Properties predicted by machine learning for materials that may not exist (not simulated directly)

[an ML model of the study of a defect (r2SCAN, against HSE06's band edges)] Na2BiSbO6 [P2_1/c], fluorine interstitial (F_i) (remark: further charges may be stable): defect formation energy (DFE) with EF at the center of the band gap, under defect-favoring growth conditions = 2.88 eV
[ML-r2SCAN+rVV10 with HSE06 band edges] Al2Te5 [C2/m], O on Te's site, in the growth that favours it most (remark: further charges may be stable): formation energy (EF = Eg/2) = 1.74 eV
[ML-r2SCAN+rVV10 with HSE06 band edges] CuAl5Te8 [P-42m], nitrogen substitutional on tellurium (N_Te), at the allowed chemical potentials that minimize its formation energy (remark: further charges may be stable): formation energy (EF = Eg/2) = 2.14 eV
[ML-r2SCAN with HSE06 band edges] Ca3Ga2N4 [C2/c], silicon substitutional on gallium (Si_Ga), at the allowed chemical potentials that minimize its formation energy (remark: further charges may be stable): formation energy (EF = Eg/2) = 0.51 eV
[ML-r2SCAN with HSE06 band edges] CaAgScS3 [P21/m], Zr on Sc's site, in the growth that favours it most (remark: further charges may be stable): formation energy (EF = Eg/2) = 0.48 eV
[ML-r2SCAN with HSE06 band edges] CdCuO [I4/mmm], copper vacancy (V_Cu), at the allowed chemical potentials that minimize its formation energy (remark: further charges may be stable): formation energy (EF = Eg/2) = 1.13 eV
[ML-r2SCAN+rVV10 with HSE06 band edges] K2SbP [I-42d], Pt on P's site, in the growth that favours it most (remark: further charges may be stable): formation energy (EF = Eg/2) = 1.69 eV
[ML-r2SCAN with HSE06 band edges] C10H13IO5S [P-1], carbon on the iodine site (C_I), at the allowed chemical potentials that minimize its formation energy (remark: further charges may be stable): formation energy (EF = Eg/2) = 3.00 eV